# Surrogate-model predictions

- monoclinic Y2MoO6: ML-r²SCAN CBM effective mass 9.0 m_e
- LuY2BiO7 (Cmcm): ML-r²SCAN hole effective mass mh* 1.79 m_e
- amorphous La37Zr31Mg23Si9 oxynitride with 21% N: ML-r²SCAN (remark: a learned potential made the glass) low-frequency dielectric constant 21.7
- CoAl(110)/fluorite-type CaF2(110) interface: ML-r²SCAN+rVV10 (remark: this method failed a lab check) separation work 0.53 J/m2
- BaNi5MnP2 (P4/mmm): ML-r²SCAN plasma frequency ωp 3.16 eV
- (1 1 0)-oriented La5Sr4 surface (P21/c): ML-r²SCAN surface energy per unit area 0.55 J/m2
- Dy2O3(110)/SrCl2(111) interface: ML-r²SCAN+rVV10 with HSE06 band edges (remark: 4f levels left out) ΔEv (Dy2O3 relative to SrCl2) 0.91 eV
- Cm AlGa3N4(010) [wurtzite (11-20)] on P63mc ZnO(10-10): ML-r²SCAN+rVV10 (remark: this method failed a lab check) ideal work of separation (W_sep) 2.94 J/m2
- largely disordered AlV on amorphous ZrO2, interfacial oxygen 2 nm⁻²: ML-r²SCAN (remark: a learned potential made the glass; this method failed a lab check) metal gate effective work function 3.76 eV
- thallium in hexagonal close-packed cobalt at 850 K: ML-r²SCAN ΔG_seg (bulk → GB) -0.81 eV
- Fm-3m Ag(110) on P6422 TaSi2(0001): ML-r²SCAN+rVV10 (remark: this method failed a lab check) ideal work of separation (W_sep) 2.34 J/m2
- GeSO4 (Pnma), (001) surface, from the bulk band edges: ML-r²SCAN+rVV10 ionization energy 7.89 eV